Please note that all values here are machine-learned estimates of the indicated method's results, not actual calculations or measurements. Some random noise has been added.

For a system consisting of the Ag(111)/α-cristobalite-structured SiO2(111) boundary decorated with 0.20 ML of boron (remark: this method failed a lab check: a work of adhesion's change between two substrates), the estimated r2SCAN+rVV10 relaxed work of separation is about 0.65 J/m².
Estimated r2SCAN+rVV10 | the interface between NiAl(110) and N-terminated ε-TaN-structured TaN(11-21) containing 0.58 ML of carbon (remark: this method has passed no lab check, and failed one on pairs that react) | relaxed work of separation (impurity left on the energetically preferred surface) | about 2.5 J/m²
The estimated r2SCAN result for the relaxed interfacial work of separation of rutile-structured GeO2(110) covered first with a sheet density of 5.6e14 oxygen atoms per cm² and then with CuPd(110) (remark: not checked against measurements) is about 0.95 J/m².
Note on a film of Cu(111) on ZrO2-terminated BaZrO3(001) with boron at 0.60 monolayer coverage at the interface (remark: this method failed a lab check: a work of adhesion's change between two substrates): work of adhesion (energy per area to part the interface into relaxed surfaces, leaving the impurity where the energy is lower) with estimated r2SCAN+rVV10 is about 1.8 J/m².
The estimated r2SCAN+rVV10 data give the interfacial work of separation for Pd(001) on SnO2(110) with boron at an areal density of 11.6 nm^-2 trapped beneath the film (remark: this method failed a lab check: a work of adhesion's change between two substrates) as 2.1 J/m².
We consider the NiAl(110)/V2C(111) interface after the addition of hydrogen at 4.5 atoms per nm² (remark: not checked against measurements), for which the estimated r2SCAN relaxed work of separation (impurity left on the energetically preferred surface) is 2.11 J/m².
When SrSnO3(001) coated with Pd(111), with 5.4 atoms/nm² of carbon at the boundary (remark: not checked against measurements) is treated with estimated r2SCAN, the work of separation (relaxed, with the impurity staying on whichever surface gives the lower energy) is 1.9 J/m².
According to estimated r2SCAN+rVV10, the relaxed work of separation for Pt(111)/YOF(0001) with 9.2e14 sulfur atoms per square centimetre between film and substrate (remark: this method failed a lab check: a work of adhesion's change between two substrates) equals 0.6 J/m².
The estimated r2SCAN+rVV10 result for the impurity-modified work of separation of the interface between In(101) and Al-terminated AlB2(0001) containing fluorine at a dose of 8.6e14 cm^-2 (remark: this method has passed no lab check, and failed one on pairs that react) is 0.7 J/m².
In the estimated r2SCAN+rVV10 description of Ni(111) in contact with tetragonal zirconia-structured ZrO2(101) across an interface containing hydrogen at a coverage of 0.67 ML (remark: this method failed a lab check: a work of adhesion's change between two substrates), the work of adhesion (energy per area to part the interface into relaxed surfaces, leaving the impurity where the energy is lower) is 0.54 J/m².
